Calculated results with some random noise added

compound	space group	system	method	remark	result
monoclinic ZrO2	-	nearest-neighbour configuration of Y substituting for Zr and the H_i defect	approximate HSE06	the host may rearrange around Y_Zr(+1)	pair binding energy for a Fermi level at the host's own trapped hole's level 0.03 eV
HfZrO4	Pc	Sr on the Hf sublattice adjacent to the H_i defect, an ordered alloy	approximate HSE06	-	binding energy (positive if they attract) (Sr_Hf(-2) + H_i(+1) → Sr_Hf–H_i(-1)) 0.64 eV
alpha-Al2O3	R-3c	oxygen interstitial beside yttrium on the aluminum site	approximate HSE06	-	binding energy (positive if they attract) (Y_Al(0) + O_i(0) → Y_Al–O_i(0)) 0.53 eV
diamond cubic Si	-	nearest-neighbor pair of a F interstitial and substitutional Sb on the Si sublattice	approximate HSE06	-	binding energy (positive if they attract) (Sb_Si(+1) + F_i(-1) → Sb_Si–F_i(0)) 0.94 eV
polar orthorhombic HfO2	-	C on O's site next to interstitial H	approximate HSE06	-	stabilization energy of the pair in C_O(-2) + H_i(+1) → C_O–H_i(-1) 2.18 eV
4H-SiC	P63mc	O interstitial beside Mg replacing a Si atom	approximate HSE06	-	neutral-state association energy 1.57 eV
wurtzite GaN	-	complex of a B_Ga substitution and Be in place of one Ga atom	approximate HSE06	-	binding energy with the Fermi level at the valence band's top 0.43 eV
zinc-blende InP	F-43m	complex of Cd replacing an In atom and substitutional Cd on the In sublattice	approximate HSE06	-	reaction energy gain for Cd_In(-1) + Cd_In(-1) → Cd_In–Cd_In(-2) -0.3 eV